* CaGeO3 (space group I4_1/a), O_{i} defect, growth conditions most conducive to defect formation: ML-r2SCAN with HSE06 band edges (remark: further charges may be stable) E_f(q = +2, EF = E_VBM) 1.26 eV
* Ti2Rh5As (space group Pbam): ML-r²SCAN interband ε2 at 3 eV 30.6
* Zr6MnSn2 (space group P-62m): ML-r²SCAN elastic constant C44 72.5 GPa
* Ca4B2Al3 (space group C2/m): ML-r²SCAN interband ε2 at 0.5 eV 52